ML-r2SCAN+rVV10 predicts that C6H10Co4Cl4N8S2 (space group P-1, #2) has a C66 of 9.1 GPa.

ML-DFT-r2SCAN gives Ga2PtY2 (space group C2/m, #12) a volume-normalised absorption cross-section of a small spherical particle in water over 400–700 nm of 22.1 μm²/μm³.